Surrogate-model predictions

According to ML-HSE06, a pair made of a W-for-Zn substitution and an As-for-Zn substitution in zinc-blende ZnS (F-43m, cubic) (remark: shallow levels aren't counted) has an acceptor ionization energy (0/-) of 2.42 eV. At the ML-predicted HSE06 level, a pair made of an interstitial H atom and a missing O atom in alpha-quartz SiO2 (remark: shallow levels aren't counted) shows a (+/0) CTL above the VBM of 5.48 eV. At the ML-HSE06 level, a pair made of an interstitial N atom and a Sr-for-Y substitution in C-type Y2O3 (remark: shallow levels aren't counted) shows a (2-/3-) CTL above the VBM of 4.35 eV. According to ML-estimated HSE06, a pair made of a Ru-for-Si substitution and a B-for-Ge substitution in zinc-blende SiGe (F-43m, cubic) (ordered arrangement of the alloy atoms) (remark: shallow levels aren't counted) has an acceptor ionization energy (0/-) of 0.83 eV.